Estimated by a model fitted to DFT

| Crystal | Symmetry | Case | Method | Remark | Result |
|---|---|---|---|---|---|
| cubic scandium(III) oxide | - | As_Sc–Y_Sc center | ML-estimated HSE06 | shallow levels aren't counted | E(-2/-4) - E_VBM 5.55 eV |
| hexagonal lanthanum(III) oxide | P-3m1 | Mg_La–Zn_La center | ML-HSE06 | shallow levels aren't counted | E(+1/0) - E_VBM 0.78 eV |
| β-silicon carbide | - | B_Si–Ru_Si center | ML-estimated HSE06 | shallow levels aren't counted | E(+1/0) - E_VBM 1.4 eV |
| magnesia | - | Cl_O–La_Mg center | surrogate HSE06 | shallow levels aren't counted | E(+2/+1) - E_VBM 6.29 eV |
| calcium fluoride | Fm-3m | S_F–Sn_Ca center | ML-HSE06 | shallow levels aren't counted | E(+2/+1) - E_VBM 2.82 eV |
| aluminum nitride | - | Cl_N–Y_Al center | estimated HSE06 | - | association energy (> 0 is attractive) for EF = Ev + Eg/2 0.25 eV |
| tungsten disulphide | P6_3/mmc | interstitial beryllium diffusion, bulk 2H, q = +2 | ML-predicted HSE06 | - | migration barrier 0.63 eV |
| gallium(III) nitride | - | P_Ga–Y_Ga center | surrogate HSE06 | - | association energy (> 0 is attractive) for n-type limit, EF = Ec 0.54 eV |
| cubic boron arsenide | F-43m | Mg_B–P_B center | ML-estimated HSE06 | - | association energy (> 0 is attractive) for (Mg_B–P_B)^0 formed from Mg_B^-1 + P_B^+1 0.49 eV |
| beta-gallia | - | As_O–Sr_Ga center | ML-predicted HSE06 | shallow levels aren't counted | E_CBM - E(0/-1) 1.21 eV |
| bixbyite indium sesquioxide | Ia-3 | Be_In–Ta_In center | ML-estimated HSE06 | - | association energy (> 0 is attractive) for Fermi level at the host's own trapped hole's level -0.37 eV |
| monoclinic hafnium dioxide | - | W_Hf–Cu_i center | ML-estimated HSE06 | - | association energy (> 0 is attractive) for n-type limit, EF = Ec 0.7 eV |
| zinc(II) oxide | - | Hf_Zn–Sb_Zn center | ML-HSE06 | - | association energy (> 0 is attractive) for neutral pair from neutral constituents -0.07 eV |
| gold | - | vacancy-assisted diffusion of substitutional calcium on gold sites | surrogate r²SCAN | - | migration barrier 0.89 eV |
| aluminium oxide | C2/m | vacancy-assisted diffusion of substitutional phosphorus on oxygen sites, θ-phase, q = +3 | estimated HSE06 | - | migration barrier 2.46 eV |
| stannous oxide | P4/nmm | interstitial iron diffusion, tetragonal, q = +3 | ML-predicted HSE06 | - | migration barrier 0.73 eV |